Machine-learning estimates, not calculations

Calculations on the nearest-neighbour configuration of substitutional S on the C site and Ti occupying one C site in diamond with estimated HSE06 yield a E_B (neutral) of 1.26 eV. Calculations on a complex of a single Cd atom replacing Ga and substitutional Ti on the Ga site at nearest-neighbour separation in β-Ga2O3 with ML-HSE06 (remark: shallow levels aren't counted) yield a location of ε(+2/+1) above the valence band edge of 0.23 eV. With ML-predicted HSE06, we obtain for mobile interstitial Br, q = +1 in SnO (tetragonal) a hopping barrier for long-range diffusion of 0.84 eV. With ML-HSE06, we obtain for Ta in interstitial configuration, q = +3 in ZnSe (zinc-blende) a migration enthalpy of 1.39 eV. With surrogate HSE06, we obtain for the nearest-neighbour pair of N substituting for S and the O-on-S substitution in zinc-blende ZnS [F-43m] an energy released by the reaction N_S(0) + O_S(0) → N_S–O_S(0) of 0.43 eV. With surrogate HSE06, we obtain for a nearest-neighbor pair of Mg substituting for Si and a B atom occupying a C site in 4H-SiC a binding energy in the neutral charge state of 1.4 eV. With ML-HSE06, we obtain for Sb on Be's site next to interstitial Be in wurtzite BeO [P63mc] (remark: shallow levels aren't counted) a E(-2/-3) − E_VBM of 8.98 eV. Calculations on a complex of Sn on the Al site and a Zr atom occupying an Al site in alpha-Al2O3 with ML-HSE06 yield a Fermi-level-dependent binding energy at the valence band's top of -0.39 eV. With ML-predicted HSE06, we obtain for the Ca-on-Sn substitution and a single Sb atom replacing Sn on neighbouring sites in rutile SnO2 [P42/mnm] a stabilization energy of the pair in Ca_Sn(0) + Sb_Sn(+1) → Ca_Sn–Sb_Sn(+1) of 0.34 eV. Calculations on the Ge_Si substitutional defect paired with the S-on-N substitution at nearest-neighbour distance in beta-Si3N4 with ML-HSE06 yield a pair binding energy at total charge -1 of 2.02 eV. Calculations on the 1NN complex of substitutional Nb on the Mg site with interstitial Be in rock-salt MgO with ML-predicted HSE06 yield an association energy for Nb_Mg(+1) + Be_i(0) → Nb_Mg–Be_i(+1) of 0.97 eV. With ML-predicted HSE06, we obtain for the nearest-neighbour pair of the Ga_B substitutional defect and interstitial Cr in BN [F-43m] (remark: shallow levels aren't counted) a transition level below conduction band (0/-1) of 0.57 eV. Calculations on Lu on Hf's site next to Mg on Hf's site in monoclinic HfO2 with ML-HSE06 yield a reaction energy gain for Lu_Hf(-1) + Mg_Hf(0) → Lu_Hf–Mg_Hf(-1) of 0.4 eV. Calculations on a Ba atom occupying an In site paired with Sc replacing a Zn atom in InGaZnO4 [P2/m] (an ordered alloy) with estimated HSE06 yield a defect-pair binding energy for Ba_In(+1) + Sc_Zn(+1) → Ba_In–Sc_Zn(+2) of -0.11 eV. With ML-predicted HSE06, we obtain for Ga on the In site beside Cu on the In site in bixbyite In2O3 a binding energy (positive if they attract) (Cu_In(+1) + Ga_In(0) → Cu_In–Ga_In(+1)) of 0.24 eV. With surrogate HSE06, we obtain for a complex of a Ga vacancy and a Fe atom at an interstitial site in zinc-blende GaAs a binding energy for v_Ga(-2) + Fe_i(+1) → v_Ga–Fe_i(-1) of 1.58 eV. Calculations on F on P's site next to O on P's site in 3C-GaP with estimated HSE06 yield a complex binding energy for total charge +1 of 0.99 eV. With ML-HSE06, we obtain for Nb on Cd's site next to Si on Te's site in sphalerite-type CdTe an association energy for Nb_Cd(+1) + Si_Te(-2) → Nb_Cd–Si_Te(-1) of 0.84 eV. With ML-predicted HSE06, we obtain for As at a site normally held by N next to a single Zn atom replacing Al in wurtzite AlN (remark: shallow levels aren't counted) a transition level above valence band (+1/0) of 1.41 eV. Calculations on the O_S-S_i complex in bulk 2H-MoS2 with ML-estimated HSE06 (remark: shallow levels aren't counted) yield a location of ε(0/-2) above the valence band edge of 1.35 eV. With ML-HSE06, we obtain for an In_Ga substitution next to a Cu_i interstitial in wurtzite GaN a charge-conserving binding energy for In_Ga(0) + Cu_i(-1) → In_Ga–Cu_i(-1) of 0.18 eV. Calculations on one Sn atom in place of a host La atom with the Si-on-La substitution as its nearest neighbour in hexagonal La2O3 [P-3m1] with surrogate HSE06 (remark: shallow levels aren't counted) yield a transition level below conduction band (-2/-4) of 0.47 eV. With ML-estimated HSE06, we obtain for a single K interstitial immediately neighbouring a single Ge vacancy in rutile GeO2 (remark: shallow levels aren't counted) a -1/-2 level relative to the VBM of 1.4 eV. Calculations on a nearest-neighbor pair of Cu replacing a Ti atom and As substituting for Ti in rutile (TiO2) with ML-predicted HSE06 yield a binding energy of the 0 complex of 0.32 eV.